A fitted model's guesses for known or invented materials (not first-principles results)

the PbZrO<sub>3</sub>/CaTiO<sub>3</sub> heterojunction, strained to GdScO<sub>3</sub> (001) was studied in an ML model of a dielectric-dependent hybrid + SOC (remark: this method failed a lab check), where its hole barrier from the first layer into the second equals 0.82 eV.
Within an ML model of a dielectric-dependent hybrid + SOC, BaTiO3/CaHf0.75Sn0.25O3 on KTa0.75Nb0.25O3(001) (remark: this method failed a lab check) is found to have a hole barrier from the first layer into the second of 0.85 eV.
Within an ML model of a dielectric-dependent hybrid + SOC, the β-InGaO<sub>3</sub>/β-Al<sub>x</sub>In<sub>1−x</sub>GaO<sub>3</sub> (x = 0.75) heterojunction, strained to β-AlIn<sub>0.25</sub>Ga<sub>0.75</sub>O<sub>3</sub> (−201) (remark: this method failed a lab check) is found to have a hole barrier from the first layer into the second of 0.49 eV.
the PbHf<sub>x</sub>Ti<sub>1−x</sub>O<sub>3</sub> (x = 0.75)/NaTa<sub>x</sub>Sb<sub>1−x</sub>O<sub>3</sub> (x = 0.5) heterojunction, strained to PrScO<sub>3</sub> (001) was studied in an ML model of a dielectric-dependent hybrid + SOC (remark: this method failed a lab check), where its hole barrier from the first layer into the second equals 1.28 eV.